Within ML-HSE06, the (021) face of CuSO4 (copper(II) sulfate) (space group Pban) (from the bulk band edges) is found to have an E_vac − E_VBM of 9.2 eV. Within ML-r²SCAN, the (100) face of strontium copper telluride (SrCu4Te3) (space group Cmcm) (from the bulk band edges) is found to have an E_vac − E_VBM of 4.1 eV. Within ML-r2SCAN+rVV10, the NpK2O2Cl4 (10-1) surface (space group C2/m) (from the bulk band edges) is found to have an E_vac − E_VBM of 6.7 eV. the ordered Sc0.5Al0.5N (001) surface (space group Pmc21) (from the bulk band edges) was studied in ML-r²SCAN, where its E_vac − E_VBM equals 4.4 eV. Within ML-r²SCAN, the (102) face of lanthanum silver fluoride (LaAgF4) (space group P4/mmm) (from the bulk band edges) is found to have an E_vac − E_VBM of 6.2 eV. Within ML-HSE06, the (110) face of RuAl (ruthenium aluminide) (space group P213) (from the bulk band edges) is found to have an E_vac − E_VBM of 5.2 eV. the InSb2Se4F (001) surface (space group C2/m) (from the bulk band edges) was studied in ML-r2SCAN+rVV10, where its E_vac − E_VBM equals 5.7 eV. the NiZn3O9P2 (31-2) surface (space group C2/m) (from the bulk band edges) was studied in ML-r²SCAN, where its E_vac − E_VBM equals 7.2 eV.